Formula; Space group; Functional; Remark; Maximum zone-center phonon frequency (no LO-TO splitting) [cm^-1]
Sr2Cu(HSeO3)2(SeO3)2; P-1; ML-r²SCAN; without LO-TO splitting; 3411
monoclinic Na₂Ho₂B₂TeO₁₀; P2₁/c, no. 14; ML-r²SCAN; without LO-TO splitting; 1396
CaSbGaB2O7; Cmm2; ML-r²SCAN; without LO-TO splitting; 1181
cubic ThMo₆Se₈; I4̄3m, no. 217; ML-r²SCAN+rVV10; without LO-TO splitting; 314
triclinic Ag₂ZnSiTe₄; P1, no. 1; ML-HSE06+D3; without LO-TO splitting; 358
Ca4As2O9; P-3c1; ML-r²SCANh; without LO-TO splitting; 753
cubic CoPdGe; P4̄3m, no. 215; ML-r²SCAN; without LO-TO splitting; 248
Tl6Ga6O17; P63/mmc; ML-PBEsol+U; without LO-TO splitting; 706
cubic La₃Hf₁₈Rh₃O₁₄; I4̄3m, no. 217; ML-r²SCAN; without LO-TO splitting; 558
monoclinic CaHC₅O₄; C2/m, no. 12; ML-r²SCAN+U; without LO-TO splitting; 3181
monoclinic Sc₂S₅; C2, no. 5; ML-r²SCAN+rVV10; without LO-TO splitting; 493
Na5Mn3As2O10; P1; ML-r²SCAN+U; without LO-TO splitting; 779